Estimates, from a fitted model

For each compound: ML-estimated band gap [eV]; ML-estimated Debye temperature θ_D [K]; ML-estimated formation enthalpy [eV/atom]; ML-estimated bulk modulus [GPa]
K3Te2.94BiSe0.06 = 1.16 130 -0.88 13.2
SnSb1.2Bi2.8Te7 = 0.22 160 -0.21 36.9
F-43m CdTe0.85Se0.15 = 1.42 160 -0.54 43.3
Mg0.82Mn0.18SiN2 = 4.35 790 -1.34 180
MgSnSb2 = 0.69 220 -0.21 43.9
GaSnBr4 = 3.21 130 -0.89 13.2
LiDy3MoSe3O14 = 3.47 340 -2.32 77
Ce4Se3As2 = 1.01 240 -1.97 65
BaZnSeO = 3.33 250 -2.03 58
GeRuS3 = 1.52 310 -0.48 54
Mg0.07Cd0.93S = 2.59 220 -0.83 60
LiZn0.95Fe0.05PSe4 = 2.13 220 -0.64 30.9
Hf0.05Si0.95O2 = 8.08 580 -3.17 54
Hf2N2Se = 2.67 380 -1.89 168
WO0.08N1.92 = 1.39 380 -0.27 212
Ga0.98B0.02CuTe2 = 1.31 230 -0.34 52
Mn2GeS5 = 2.15 310 -0.76 51
Dy2CsCl7 = 6.33 170 -2.58 21.3
Eu3As4S9 = 1.67 220 -1.07 32.6
Zn0.17Hg0.83S = 1.18 170 -0.36 59
CoK3Ge2O7 = 3.08 340 -1.93 57
Ga5Zn4CsTe12 = 1.72 180 -0.56 27.7
NaCuSnSe3 = 1.23 190 -0.61 31.7
CuBa2Se3 = 1.41 210 -1.64 43.6
TiHoKO4 = 3.94 440 -3.31 109
Cu2BaGeS2.5Se1.5 = 2.28 270 -0.93 59
As7O5F11 = 5.11 190 -1.89 12.5
NiTe0.1W0.9O4 = 2.87 440 -1.87 173
BiCs3Br6 = 2.94 110 -1.55 11.4
P2_1/c Ta0.5Hf0.3N0.5O1.7 = 2.74 390 -2.63 155
AlLa3O6 = 5.62 400 -3.72 125
WGd2O6 = 4.05 380 -3.23 142